Surrogate-model predictions

According to ML-HSE06, a complex of Ag substituting for Be and C on the O site in wurtzite BeO has a fixed-charge binding energy (q = +2) of 3.6 eV. According to surrogate HSE06, Ti on Al's site next to W on Al's site in wurtzite AlN has a neutral-state association energy of 0.62 eV. At the estimated HSE06 level, a complex of Lu substituting for Si and substitutional P on the O sublattice in α-quartz SiO2 shows a binding energy (positive if they attract) (Fermi level at the conduction band's bottom) of -0.71 eV. At the surrogate HSE06 level, Mg on Ge's site next to interstitial Cu in germanium shows a neutral complex dissociation energy of 1.52 eV. At the ML-HSE06 level, the Ti_Ga substitutional defect and an extra H atom between lattice sites side by side in wurtzite GaN shows a neutral-state association energy of 1.69 eV. At the estimated HSE06 level, C replacing a S atom next to Cu in place of one Mo atom in 2H-MoS2 (space group P63/mmc) shows a binding energy in the neutral charge state of 1.11 eV. According to ML-estimated HSE06, the first-neighbour pair formed by substitutional As on the Hf site and the O vacancy in HfZrO4 (space group Pc) (an ordered alloy) has a Fermi-level-dependent binding energy at the host's own trapped hole's level of 0.63 eV. According to ML-predicted HSE06, substitutional Sn on the Ga sublattice next to Te in place of one O atom in beta-Ga2O3 (space group C2/m) has a binding energy of the +5 complex of -1.63 eV.